formula  symmetry  system  theory  remark  result
LiEu2(CN2)I3  Fd-3m, #227  T = 300 K  ML-DFT (r2SCAN)  -  heat-capacity-weighted anharmonic linewidth-to-frequency ratio in percent 6.25
ZrRuTe  F-43m  -  ML-DFT (r2SCAN)  -  total IR intensity 1629 km/mol
CdAcMgO2(AsO4)  Pmc2_1, #26  -  ML-hybrid DFT (HSE06)  -  bandgap calculated with spin–orbit coupling (SOC) 3.93 eV
Pd-Ir-Au compound Pd2IrAu9  P4/mmm, #123  -  ML-DFT (r2SCAN)  -  N(E_F) 0.458 per eV per atom
Al-Zn-Sn compound Al4ZnSn  Cmmm, #65  -  ML-DFT (r2SCAN)  -  absorption cross section per unit volume of a small sphere in water from 400 to 700 nm 3.32 μm²/μm³
Ni5SbAl6  Cmmm, #65  -  ML-DFT (r2SCAN)  probably metallic, and in good metals electrons carry most of the heat  lower limit of lattice thermal conductivity 1.21 W m-1 K-1
Sc2Pt2InGe3 (scandium platinum indium germanide)  Cm, #8  -  ML-DFT (r2SCAN)  -  interband contribution to ε_2 at 0.5 eV 35.2
Sc5Nb3Cu8Ir6Pt2  P-3m1  -  ML-DFT (r2SCAN)  -  absorption cross section per unit volume of a small sphere in water from 400 to 700 nm 11.9 μm²/μm³
TbZnAlGe2  P3m1  -  ML-DFT (r2SCAN)  -  ν 0.251
Cu2MgSiSe3S  Cm, #8  -  ML-DFT (r2SCAN)  -  highest electromechanical coupling k² in the thickness-shear mode 1.2 %
Rb3Sr4Al6Ge6 (rubidium strontium aluminum germanide)  Pmmm, #47  -  ML-DFT (r2SCAN)  -  dip position in the reflection spectrum 632 nm
LiRh2Ga  Fm-3m  -  ML-DFT (r2SCAN)  -  fraction of incident sunlight absorbed by an opaque specimen 33.3 %
Ca-La-Ni-Pt compound CaLaNi4Pt2  Pmm2, #25  -  ML-DFT (r2SCAN)  -  absorption cross section per unit volume of a small sphere in water from 700 to 1350 nm 4.38 μm²/μm³
Gd-In-Sn compound GdIn2Sn2  I4/mmm, #139  -  ML-DFT (r2SCAN)  -  unscreened intraband plasma energy 5.52 eV
Sr3UZn12Hg2O20  P31m  -  ML-DFT (r2SCAN)  -  maximum phonon gap 30 cm⁻¹
CaCoZnSb (calcium cobalt zinc antimonide)  P4/nmm, #129  -  ML-DFT (r2SCAN)  -  interband contribution to ε_2 at 5 eV 6.71